ML-HSE06 gives a gallium antisite on the beryllium site in rhombohedral BeGa$_{4}$P$_{4}$Se (R3m, No. 160) (remark: further charges may be stable) a trap level E$_{t}$ − E$_{v}$ (0/+) of 2.3 eV. ML-r2SCAN with HSE06 band edges predicts that a cobalt dopant on a hafnium site in monoclinic Hf$_{2}$InAgO$_{6}$ (C2/m, No. 12) (remark: further charges may be stable) has a trap level E$_{t}$ − E$_{v}$ (0/+) of 0.5 eV.